Estimates for ideal, clean interfaces

{"compound": "tetragonal Hf2Si(101)/hexagonal AlB2(10-11) junction", "method": "estimated r2SCAN+rVV10", "separation work [J/m²]": 3.37}
{"compound": "face-centered cubic Ag(100)/tetragonal MoO2(100) junction", "method": "estimated r2SCAN+rVV10", "separation work [J/m²]": 0.89}
{"compound": "ε-GaSe(0001)/cubic BP(111)A junction", "method": "estimated r2SCAN+rVV10", "separation work [J/m²]": 0.3}
{"compound": "tetragonal Zr2Si(211)/tetragonal Hf2Si(211) junction", "method": "estimated r2SCAN+rVV10", "separation work [J/m²]": 3.83}
{"compound": "Fd-3m LiGa(111) on P-6m2 MoP(0001)", "method": "estimated r2SCAN+rVV10", "separation work [J/m²]": 2.51}
{"compound": "TiAl(101) on Mo-ended Mo3Si(110) (A15 structure)", "method": "estimated r2SCAN+rVV10", "remark": "this method has passed no lab check, and failed one on pairs that react", "ideal work of separation (W_sep) [J/m²]": 4.19}
{"compound": "α-Ta(100)/4H SiC(11-20) junction", "method": "estimated r2SCAN+rVV10", "remark": "this method failed a lab check: work of separation", "separation work [J/m²]": 3.69}
{"compound": "fcc Cu(111)/tetragonal K2MgH4(001) junction", "method": "estimated r2SCAN+rVV10", "remark": "this method failed a lab check: work of separation", "separation work [J/m²]": 0.48}
{"compound": "Pt3Sn(111)/WO2(100) interface", "method": "estimated r2SCAN+rVV10", "remark": "this method has passed no lab check, and failed one on pairs that react", "ideal work of separation (W_sep) [J/m²]": 1.9}
{"compound": "tetragonal TaTe4(100)/bct In(110) junction", "method": "estimated r2SCAN+rVV10", "separation work [J/m²]": 0.67}
{"compound": "hexagonal CuS(0001)/tetragonal Ta2Si(112) junction", "method": "estimated r2SCAN+rVV10", "separation work [J/m²]": 3.57}
{"compound": "tetragonal PdHg(110)/L21 Co2MnGe(110) junction", "method": "estimated r2SCAN+rVV10", "separation work [J/m²]": 2.61}
{"compound": "P4132 Ta3Al2C(100) on Fm-3m NbC(100)", "method": "estimated r2SCAN+rVV10", "separation work [J/m²]": 3.45}
{"compound": "Fm-3m Pt(110) on Pnma BaSi2O5(100)", "method": "estimated r2SCAN+rVV10", "remark": "this method failed a lab check: work of separation", "separation work [J/m²]": 0.72}
{"compound": "cubic HoTl(100)/orthorhombic PtGeSe(010) junction", "method": "estimated r2SCAN+rVV10", "remark": "this method failed a lab check: work of separation", "separation work [J/m²]": 2.75}
{"compound": "cubic ScAs(100)/monoclinic CoGe(110) junction", "method": "estimated r2SCAN+rVV10", "separation work [J/m²]": 1.96}
{"compound": "CaCu5-type YCo5(10-10)/wurtzite-stannite Cu2MgSiS4(010) junction", "method": "estimated r2SCAN+rVV10", "remark": "this method failed a lab check: work of separation", "separation work [J/m²]": 1.54}
{"compound": "hexagonal WSe2(0001)/4H SiC(10-10) junction", "method": "estimated r2SCAN+rVV10", "separation work [J/m²]": 0.51}
{"compound": "tetragonal Sn(100)/cubic Si(100) junction", "method": "estimated r2SCAN+rVV10", "remark": "this method failed a lab check: work of separation", "separation work [J/m²]": 1.55}
{"compound": "α-Al(100)/monoclinic Co2Al9(001) junction", "method": "estimated r2SCAN+rVV10", "separation work [J/m²]": 2.69}
{"compound": "hexagonal ScB2(10-11)/CrB-type TaB(001) junction", "method": "estimated r2SCAN+rVV10", "separation work [J/m²]": 6.57}
{"compound": "Ir(001)/LaPO4(001) interface", "method": "estimated r2SCAN+rVV10", "remark": "this method failed a lab check: a work of adhesion's change between two substrates", "ideal work of separation (W_sep) [J/m²]": 0.94}
{"compound": "tetragonal PdHg(101)/monoclinic ZrS3(001) junction", "method": "estimated r2SCAN+rVV10", "remark": "this method failed a lab check: work of separation", "separation work [J/m²]": 0.54}
{"compound": "orthorhombic Y3TaO7(100)/tetragonal CuGaS2(110) junction", "method": "estimated r2SCAN+rVV10", "separation work [J/m²]": 0.95}